Machine-learning estimates for real and hypothetical materials (not simulated directly)

Calculations on KNb0.5Sb0.5O3/Sr0.5Pb0.5HfO3 on SrTiO3(001) with an ML model of a dielectric-dependent hybrid + spin-orbit coupling (remark: this method failed a lab check) yield a conduction-band edge of Sr0.5Pb0.5HfO3 above that of KNb0.5Sb0.5O3 of 0.39 eV.
Calculations on the interface of Ca0.5Pb0.5Zr0.5Ge0.5O3 with LaSc0.5Al0.5O3, strained to SrTiO3 (001) with an ML model of a dielectric-dependent hybrid + spin-orbit coupling (remark: this method failed a lab check) yield a conduction-band edge of LaAl0.5Sc0.5O3 above that of Ca0.5Pb0.5Zr0.5Ge0.5O3 of 0.81 eV.
Calculations on the interface of BiYO3 with Sr0.5Ba0.5ZrO3, strained to BaZr0.5Sn0.5O3 (001) with an ML model of a dielectric-dependent hybrid + spin-orbit coupling (remark: this method failed a lab check) yield a conduction-band edge of Ba0.5Sr0.5ZrO3 above that of BiYO3 of 0.63 eV.
Calculations on the interface of β-Ga1.5In0.5O3 with β-Al0.25In0.5Ga1.25O3, strained to β-Al0.75Ga1.25O3 (010) with an ML model of a dielectric-dependent hybrid + spin-orbit coupling (remark: this method failed a lab check) yield a conduction-band edge of β-Al0.25In0.5Ga1.25O3 above that of β-In0.5Ga1.5O3 of 0.21 eV.
Calculations on the interface of BaZrO3 with SrSn0.25Zr0.75O3, strained to SrZr0.75Sn0.25O3 (001) with an ML model of a dielectric-dependent hybrid + spin-orbit coupling (remark: this method failed a lab check) yield a conduction-band edge of SrZr0.75Sn0.25O3 above that of BaZrO3 of 0.84 eV.
With an ML model of a dielectric-dependent hybrid + spin-orbit coupling, we obtain for the interface of β-In0.5Al0.5GaO3 with β-Ga1.5Al0.5O3, strained to β-AlIn0.25Ga0.75O3 (−201) (remark: this method failed a lab check) a conduction-band edge of β-Al0.5Ga1.5O3 above that of β-Al0.5In0.5GaO3 of 0.26 eV.
With an ML model of a dielectric-dependent hybrid + spin-orbit coupling, we obtain for the interface of KNb0.5Ta0.5O3 with NaTaO3, strained to KTaO3 (001) (remark: this method failed a lab check) a conduction-band edge of NaTaO3 above that of KTa0.5Nb0.5O3 of 0.69 eV.
Calculations on the interface of Pb0.5Sr0.5ZrO3 with LaYO3, strained to LaScO3 (001) with an ML model of a dielectric-dependent hybrid + spin-orbit coupling (remark: this method failed a lab check) yield a conduction-band edge of LaYO3 above that of Sr0.5Pb0.5ZrO3 of 1.99 eV.
Calculations on the interface of KNbO3 with SrTi0.75Hf0.25O3, strained to KTa0.5Nb0.5O3 (001) with an ML model of a dielectric-dependent hybrid + spin-orbit coupling (remark: this method failed a lab check) yield a conduction-band edge of SrHf0.25Ti0.75O3 above that of KNbO3 of 0.74 eV.
Calculations on the interface of Sr0.5Pb0.5Zr0.5Sn0.5O3 with Ba0.5Sr0.5Hf0.75Sn0.25O3, strained to SrTiO3 (001) with an ML model of a dielectric-dependent hybrid + spin-orbit coupling (remark: this method failed a lab check) yield a conduction-band edge of Ba0.5Sr0.5Hf0.75Sn0.25O3 above that of Sr0.5Pb0.5Zr0.5Sn0.5O3 of 1.19 eV.
Calculations on the interface of β-Al0.25In0.5Ga1.25O3 with β-AlGa0.5In0.5O3, strained to β-AlGaO3 (010) with an ML model of a dielectric-dependent hybrid + spin-orbit coupling (remark: this method failed a lab check) yield a conduction-band edge of β-AlIn0.5Ga0.5O3 above that of β-Al0.25In0.5Ga1.25O3 of 0.35 eV.
Calculations on AgNbO3/Sr0.5Ca0.5Sn0.25Ti0.75O3 on LSAT(001) with an ML model of a dielectric-dependent hybrid + spin-orbit coupling (remark: this method failed a lab check) yield a conduction-band edge of Sr0.5Ca0.5Sn0.25Ti0.75O3 above that of AgNbO3 of 0.89 eV.
With an ML model of a dielectric-dependent hybrid + spin-orbit coupling, we obtain for β-Al0.75Ga1.25O3/β-AlIn0.5Ga0.5O3 on β-Ga2O3(010) (remark: this method failed a lab check) a conduction-band edge of β-AlIn0.5Ga0.5O3 above that of β-Al0.75Ga1.25O3 of -0.74 eV.
With an ML model of a dielectric-dependent hybrid + spin-orbit coupling, we obtain for the interface of β-Ga2O3 with β-Ga1.75Al0.25O3, strained to β-Al0.5Ga1.5O3 (001) (remark: this method failed a lab check) a conduction-band edge of β-Al0.25Ga1.75O3 above that of β-Ga2O3 of 0.20 eV.
Calculations on the interface of La0.5Bi0.5Al0.75In0.25O3 with SrHfO3, strained to SrTiO3 (001) with an ML model of a dielectric-dependent hybrid + spin-orbit coupling (remark: this method failed a lab check) yield a conduction-band edge of SrHfO3 above that of La0.5Bi0.5Al0.75In0.25O3 of 1.38 eV.
With an ML model of a dielectric-dependent hybrid + spin-orbit coupling, we obtain for the interface of PbHfO3 with KNb0.25Ta0.75O3, strained to BaSnO3 (001) (remark: this method failed a lab check) a conduction-band edge of KTa0.75Nb0.25O3 above that of PbHfO3 of -0.79 eV.